Estimated by a model fitted to DFT

formula, system, theory, "association energy (neutral pair from neutral constituents, isolated defects minus complex) [eV]"
baddeleyite-type hafnium dioxide, Cu–As defect pair (Cu_i–As_O), surrogate HSE06, 3.66